Machine-learning estimates, not calculations

1. Ru(10-10) grown on SrZnO2(001): surrogate r²SCAN+rVV10 (remark: this method failed a lab check: work of separation) separation work 2.03 J m⁻²
2. CuSe2(101) grown on Cu2CdGeTe4(001): surrogate r²SCAN+rVV10 (remark: this method failed a lab check: work of separation) separation work 0.57 J m⁻²
3. ThRh3(100) grown on Zr2Si(001): surrogate r²SCAN+rVV10 separation work 5.8 J m⁻²
4. Nb(111) grown on Au(111): surrogate r²SCAN+rVV10 separation work 3.78 J m⁻²
5. LaCu2(10-11) grown on triclinic HfZrO4(101) [baddeleyite (-101)]: surrogate r²SCAN+rVV10 (remark: this method failed a lab check: work of separation) separation work 1.74 J m⁻²
6. ZrSi2(010) grown on BaCu2S2(100): surrogate r²SCAN+rVV10 (remark: this method failed a lab check: work of separation) separation work 2.62 J m⁻²
7. MgPd(111) grown on Cu3Sn(021): surrogate r²SCAN+rVV10 separation work 2.58 J m⁻²
8. PrMg2(111) grown on SnTe(100): surrogate r²SCAN+rVV10 (remark: this method failed a lab check: work of separation) separation work 1.85 J m⁻²
9. Ti3InN(110) grown on TiN(100): surrogate r²SCAN+rVV10 separation work 3.58 J m⁻²
10. Nb5N6(0001) grown on BaI2(001): surrogate r²SCAN+rVV10 (remark: this method failed a lab check: work of separation) separation work 1.02 J m⁻²
11. Sb(0001) grown on V6Si5(011): surrogate r²SCAN+rVV10 separation work 1.33 J m⁻²
12. TaN(11-20) (P-6m2) grown on YAlO3(110): surrogate r²SCAN+rVV10 (remark: this method failed a lab check: work of separation) separation work 2.1 J m⁻²